Estimated by a model fitted to DFT

ML-estimated r2SCAN+rVV10 run on monoclinic Al2Ge2O7(110) on a tetragonal CuGaS2(103) substrate finished: work of separation per unit area = 1 J m-2
ML-estimated r2SCAN+rVV10 run on cubic Sc3InN(100) on a monoclinic TaON(100) substrate (remark: this method failed a lab check: work of separation) finished: work of separation per unit area = 2.4 J m-2